Rough figures, taken from calculations and perturbed at random

1. zircon-type HfO4Si, pair made of the hydrogen interstitial and a substitutional lanthanum impurity at the hafnium site (H_i–La_Hf): approximate HSE06 pairing energy (neutral defects, positive = bound) 6.59 eV
2. GaN, pair made of a substitutional manganese impurity at the gallium site and a substitutional carbon impurity at the nitrogen site (Mn_Ga–C_N): approximate HSE06 pairing energy (C_N⁰ + Mn_Ga⁺ → (C_N–Mn_Ga)⁺, positive = bound) 1.3 eV
3. Ge, pair made of the oxygen interstitial and a substitutional antimony impurity (O_i–Sb_Ge): approximate HSE06 pairing energy (E_F at midgap, positive = bound) 0.14 eV
4. MgO, pair made of an oxygen monovacancy and a substitutional lithium impurity at the magnesium site (V_O–Li_Mg): approximate HSE06 pairing energy (neutral defects, positive = bound) 4.07 eV
5. zircon (O4SiZr), pair made of the hydrogen interstitial and a substitutional phosphorus impurity at the silicon site (H_i–P_Si): approximate HSE06 pairing energy (E_F at midgap, positive = bound) -0.25 eV
6. low quartz (O2Si), pair made of the lithium interstitial and a substitutional magnesium impurity at the silicon site (Li_i–Mg_Si): approximate HSE06 (remark: the host may rearrange around Li_i(-1)) pairing energy (E_F at the CBM, positive = bound) 0.58 eV
7. zincblende SZn [F-43m], pair made of a zinc monovacancy and a zinc monovacancy (V_Zn–V_Zn): approximate HSE06 (remark: v_Zn–v_Zn(-4) is lower with its parts further apart; v_Zn–v_Zn(-4) may not be converged; v_Zn–v_Zn can rearrange into a lower defect) pairing energy (V_Zn²⁻ + V_Zn²⁻ → (V_Zn–V_Zn)⁴⁻, positive = bound) -2.14 eV
8. zinc-blende InP [F-43m], O on P's site next to interstitial H: approximate HSE06 (remark: O_P–H_i(0) has rearranged away from the named sites) pairing energy (O_P⁰ + H_i⁺ + e⁻ → (O_P–H_i)⁰, positive = bound) 1.63 eV
9. HfO4Zr [Pc], pair made of a substitutional silicon impurity at the hafnium site and a substitutional lanthanum impurity at the hafnium site (Si_Hf–La_Hf), an ordered alloy: approximate HSE06 (remark: La_Hf–Si_Hf(-1) can rearrange into a lower defect) pairing energy (La_Hf⁻ + Si_Hf⁰ → (La_Hf–Si_Hf)⁻, positive = bound) 0.54 eV
10. AlAs, pair made of a substitutional silicon impurity at the aluminum site and a substitutional carbon impurity at the arsenic site (Si_Al–C_As): approximate HSE06 pairing energy (neutral defects, positive = bound) 2.15 eV
11. β-N4Si3, pair made of a nitrogen monovacancy and a substitutional titanium impurity at the silicon site (V_N–Ti_Si): approximate HSE06 pairing energy (Ti_Si⁻ + V_N²⁻ → (Ti_Si–V_N)³⁻, positive = bound) 1.36 eV
12. diamond (C), pair made of the vacancy and a substitutional tin impurity (V_C–Sn_C): approximate HSE06 pairing energy (Sn_C⁰ + V_C⁺ → (Sn_C–V_C)⁺, positive = bound) 9.8 eV